{"compound": "Y3AlN", "space_group": "Pm-3m", "method": "ML-DFT (LDA)", "formation energy [eV/atom]": -1.13}